Estimates for ideal, clean interfaces

We ran ML-estimated r2SCAN+rVV10 on body-centered cubic W (111) covered by tetragonal TaP (001) and found that its work of interfacial separation is 5.12 J/m². We ran ML-estimated r2SCAN+rVV10 on Fd-3m LuIr2(111) on P-3m1 HfS2(0001) (remark: this method failed a lab check: work of separation) and found that its work of interfacial separation is 1.65 J/m². When tetragonal Zr$_2$Ni (110) covered by fluorite-type PtIn$_2$ (110) is calculated with ML-estimated r2SCAN+rVV10, the work of interfacial separation is 2.84 J/m². When cubic K$_2$SnCl$_6$ (100) covered by tetragonal Ba$_3$SiO$_5$ (001) is calculated with ML-estimated r2SCAN+rVV10, the work of interfacial separation is 0.57 J/m².